Estimates from a network trained on simulations (not first-principles results)

With ML-r2SCAN, we obtain for the HfO₂/crystalline Ru₃Nb interface, with 4.5 O/nm² at the interface (remark: a learned potential made the glass) a work of adhesion W_ad for rigid separation of 2.8 J m⁻².